{"compound": "AlGaN₂ (0001) contacted by Pt₃Sn", "method": "ML-r²SCAN", "interfacial energy σ [J m-2]": 0.96}
{"compound": "3C-SiC (001) contacted by Zr₃Au", "method": "ML-r²SCAN", "interfacial energy σ [J m-2]": 1.40}
{"compound": "Ir on β-Ga2O3(010)", "method": "ML-r²SCAN", "interfacial energy σ [J m-2]": 2.85}
{"compound": "TiRh3 on 4H-SiC(0001)", "method": "ML-r²SCAN", "interfacial energy σ [J m-2]": 0.73}